Within ML-DFT-r2SCAN, the (21-31) surface of YIr3Rh2 (P6/mmm) is found to have a work function of 4.58 eV.

NaY(SeO$_{4}$)$_{2}$ (I$\bar{4}$, #82) was studied in ML-DFT-r2SCAN, where its static dielectric constant equals 11.1.

Within ML-r2SCAN+U+rVV10, Rb3MnBr5 (I4/mcm) (remark: without LO-TO splitting) is found to have a highest zone-center phonon of 241 cm-1.

Within ML-r2SCAN with HSE06 band edges, P on N's site in AlN (F-43m) (in the growth that favours it most) (remark: further charges may be stable) is found to have a formation energy with Fermi level in mid gap of 2.73 eV.

Within ML-DFT-HSE06, GaAlCrO$_{6}$ (P4$_{2}$nm, #102) is found to have an electronic permittivity of 6.82.

Within ML-r2SCAN+rVV10, Ag$_{3}$Cr$_{3}$SnS$_{8}$ (R$\bar{3}$m, #166) (temperature: 300 K) is found to have an isotopically pure lattice thermal conductivity of 1.89 W/(m K).

Within ML-DFT-r2SCAN, Sc$_{8}$VCr$_{28}$Ir$_{4}$W$_{7}$ (F$\bar{4}$3m, #216) is found to have a plasma frequency of 2.29 eV.

RbLiPdF$_{6}$ (P312, #149) was studied in ML-DFT-HSE06, where its predicted band gap equals 4.64 eV.

the interface between TiPt$_{3}$ and AlSb(110) was studied in ML-r2SCAN with HSE06 band edges (remark: this method failed a lab check), where its electron barrier equals 1.01 eV.

the Pd(111)–ZnF$_{2}$(110) interface was studied in ML-r2SCAN+rVV10 with HSE06 band edges, where its electron barrier equals 1.90 eV.

Li2Ga2TiGeO8 (P2221) was studied in ML-DFT-r2SCAN, where its hole mass equals 5.1 m_e.

Within ML-HSE06+SOC, AlAs0.4375Sb0.5625/In0.5Al0.375Ga0.125As on InP(001) (remark: this method failed a lab check) is found to have a hole barrier from the first layer into the second of 0.26 eV.

The (10$\bar{1}$0) facet of TiSi$_{3}$O$_{8}$ (P3$_{2}$21, #154) (from the bulk band edges) was studied in ML-DFT-HSE06, where its ionization potential equals 9.44 eV.

Within ML-DFT-r2SCAN, amorphous Fe$_{0.33}$Co$_{0.29}$B$_{0.28}$Sc$_{0.1}$ (remark: a learned potential made the glass; the modulus is about 15% above a fully relaxed glass's) is found to have a Young's modulus of 171 GPa.

Within ML-r2SCAN and r2SCAN+rVV10, Tl$_{2}$ZrS$_{3}$ (P2$_{1}$/m, #11) is found to have an electronic permittivity of 8.5.

Within ML-DFT-r2SCAN, the (201) facet of LaMnGeO$_{5}$ (Pbam, #55) is found to have a surface energy of 1.04 J/m2.

Within ML-r2SCAN+rVV10, Cs$_{3}$RbAu$_{2}$H$_{6}$ (P$\bar{3}$m1, #164) is found to have an electron effective mass of 0.62 m_e.

InGaO$_{3}$(11$\bar{2}$0) (P6$_{3}$/mmc) covered by AlGaAs$_{2}$(001) (P$\bar{4}$m2) [zincblende (100)] was studied in ML-r2SCAN+rVV10 with HSE06 band edges, where its valence offset (film less substrate) equals 2.59 eV.

A bismuth vacancy (V$_\text{Bi}$) in BiSb$_{3}$Se$_{6}$ (R$\bar{3}$m, #166) (at the allowed chemical potentials that minimize its formation energy) was studied in ML-r2SCAN+rVV10 with HSE06 band edges (remark: further charges may be stable), where its formation energy with Fermi level in mid gap equals 0.24 eV.

Within ML-DFT-r2SCAN, the interface between Tl and GaAs(001) is found to have an interface energy of 0.68 J/m².

Na$_{26}$ScNb$_{7}$O$_{32}$ (P1, #1) was studied in ML-DFT-r2SCAN, where its formation energy equals -2.36 eV/atom.

Within ML-r2SCAN+rVV10, Fm-3m LaSb(100) on P4/nmm SrHBr(001) (remark: this method failed a lab check) is found to have a work of separation of 0.35 J/m².

The (0001) facet of Pb$_{2}$SbAt (R$\bar{3}$m, #166) was studied in ML-RPBE, where its surface energy equals 0.04 J/m2.

the β-Al$_{1.5}$In$_{0.25}$Ga$_{0.25}$O$_{3}$/β-Ga$_{1.25}$Al$_{0.75}$O$_{3}$ interface (substrate: β-Al$_{0.5}$Ga$_{1.5}$O$_{3}$(001)) was studied in an ML model of a dielectric-dependent hybrid+SOC (remark: this method failed a lab check), where its electron barrier from the first layer into the second equals -0.22 eV.